Estimated by a model fitted to DFT

Crystal; Symmetry; Case; Functional; Result
C; Fd-3m; As_C-Co_i pair; surrogate HSE06; neutral-state association energy 2.36 eV
HfO2; Pca21; Mg on Hf's site next to W on Hf's site; ML-HSE06; pair binding energy (Mg_Hf(-2) + W_Hf(-6) → Mg_Hf–W_Hf(-8)) -1.34 eV
β-Ga2O3; C2/m; As at an O site next to a Mo_Ga substitution; surrogate HSE06; energy released by the reaction As_O(+2) + Mo_Ga(+2) → As_O–Mo_Ga(+4) -0.48 eV
theta-aluminium oxide; -; complex formed by Zn incorporated on the Al sublattice and vanadium in an interstitial position; ML-estimated HSE06; binding energy of the complex (positive = bound) for Zn_Al′ + vanadiumᵢ× → (Zn_Al–vanadiumᵢ)′ 0.45 eV
rutile SnO2; -; interstitial Mn atom next to the Al_Sn substitutional defect; surrogate HSE06; pair binding energy for a Fermi level at the conduction band's bottom 0.9 eV
monoclinic ZrO2; -; nearest-neighbor pair of Ga replacing a Zr atom and a Ba_Zr substitution; surrogate HSE06; fixed-charge binding energy for Ba_Zr(0) + Ga_Zr(-1) → Ba_Zr–Ga_Zr(-1) 1.66 eV
HfSiO4; I41/amd; Be on Hf's site next to W on Si's site; ML-predicted HSE06; reaction energy gain for Be_Hf(-2) + W_Si(+2) → Be_Hf–W_Si(0) 2.22 eV
quartz (SiO2); P3221; Br_O-V_O complex; ML-HSE06; energy gain upon Br_O(-1) + v_O(0) → Br_O–v_O(-1) 0.97 eV
ZrSiO4; I41/amd; C on O's site next to C on Zr's site; ML-estimated HSE06; complex binding energy, C_O(-2) + C_Zr(-2) → C_O–C_Zr(-4) 1.12 eV
Si2N2O; Cmc21; V_O defect immediately neighbouring Ta on the Si sublattice; surrogate HSE06; neutral complex dissociation energy 1.78 eV
alpha-quartz GeO2; P3121; nearest-neighbour pair of Hf occupying one Ge site and one Cu atom in an interstitial position; ML-HSE06; binding energy evaluated at the host's own trapped hole's level 0.17 eV
c-BN; -; Al at a site normally held by B as a nearest neighbour of In on the B sublattice; estimated HSE06; charge-neutral pair binding energy -0.36 eV
wurtzite GaN; -; Mg_Ga-Cl_i complex; estimated HSE06; neutral binding energy 3.4 eV
silicon; -; interstitial Co atom directly beside the Cu interstitial; surrogate HSE06; complex binding energy with E_F at the valence band's top -0.18 eV
B1 MgO; -; Ti_Mg-Cr_i complex; estimated HSE06; binding energy for Ti_Mg(+1) + Cr_i(+1) → Ti_Mg–Cr_i(+2) 0.02 eV
4H-SiC; -; Sr on C's site next to interstitial Cl; estimated HSE06; binding energy with the Fermi level at the conduction band's bottom 0.5 eV